Surrogate-model predictions

## wurtzite aluminium nitride (P6<sub>3</sub>mc, No. 186), manganese-sodium pair (Mn<sub>Al</sub>–Na<sub>Al</sub>)
ML-predicted hybrid DFT (HSE06) results
E<sub>b</sub> (isolated defects minus complex) for Mn<sub>Al</sub><sup>2+</sup> + Na<sub>Al</sub><sup>0</sup> → (Mn<sub>Al</sub>–Na<sub>Al</sub>)<sup>2+</sup>: 0.62 eV

## monoclinic hafnium dioxide, calcium-copper pair (Ca<sub>Hf</sub>–Cu<sub>Hf</sub>)
estimated hybrid DFT (HSE06) results
E<sub>b</sub> (isolated defects minus complex) for Ca<sub>Hf</sub><sup>2-</sup> + Cu<sub>Hf</sub><sup>-</sup> → (Ca<sub>Hf</sub>–Cu<sub>Hf</sub>)<sup>3-</sup>: 0.29 eV

## 4H-SiC (P63mc), In on C's site next to a vacancy of C
ML-predicted hybrid DFT (HSE06) results
E<sub>b</sub> (isolated defects minus complex) for neutral pair from neutral constituents: 2.89 eV

## carbon (C) (Fd-3m, No. 227), phosphorus-nickel pair (P<sub>C</sub>–Ni<sub>i</sub>)
ML-predicted hybrid DFT (HSE06) results
E<sub>b</sub> (isolated defects minus complex) for Fermi level at the valence band maximum: -1.39 eV

## wurtzite GaN (P63mc), As on N's site next to interstitial Cr
ML-predicted hybrid DFT (HSE06) results
E<sub>b</sub> (isolated defects minus complex) for neutral pair from neutral constituents: 0.4 eV

## low quartz (silicon dioxide), boron-phosphorus pair (B<sub>Si</sub>–P<sub>O</sub>)
ML-estimated hybrid DFT (HSE06) results
E<sub>b</sub> (isolated defects minus complex) for B<sub>Si</sub><sup>0</sup> + P<sub>O</sub><sup>+</sup> → (B<sub>Si</sub>–P<sub>O</sub>)<sup>+</sup>: 3.66 eV

## diamond cubic Si (Fd-3m), interstitial N next to interstitial Na
estimated hybrid DFT (HSE06) results
E<sub>b</sub> (isolated defects minus complex) for neutral pair from neutral constituents: 1.48 eV

## hexagonal lanthanum(III) oxide (P-3m1, No. 164), fluorine-lutetium pair (F<sub>O</sub>–Lu<sub>La</sub>)
surrogate hybrid DFT (HSE06) results
E<sub>b</sub> (isolated defects minus complex) for F<sub>O</sub><sup>-</sup> + Lu<sub>La</sub><sup>0</sup> → (F<sub>O</sub>–Lu<sub>La</sub>)<sup>-</sup>: 0.18 eV